Estimated by a model fitted to DFT

Task: estimate the estimated r2SCAN+rVV10 result for a film of Fm-3m Co2FeAl(111) on Pm-3m HoTl(111).
Answer: separation work 3.41 J/m2